Surrogate-model predictions

a film of Sn(100) on FeP$_{2}$(001) was studied in ML-estimated r2SCAN+rVV10 (remark: this method failed a lab check: work of separation), where its separation work equals 1.7 J m-2.

a film of Ti$_{3}$SiC$_{2}$(0001) on LaLuO$_{3}$(001) was studied in ML-estimated r2SCAN+rVV10 (remark: this method failed a lab check: work of separation), where its separation work equals 2.41 J m-2.

a film of LaGa$_{2}$(10-12) on TiO(20-1) was studied in ML-estimated r2SCAN+rVV10, where its separation work equals 1.6 J m-2.

Within ML-estimated r2SCAN+rVV10, a film of Au(100) on Gd$_{2}$BiO$_{2}$(101) is found to have a separation work of 1.37 J m-2.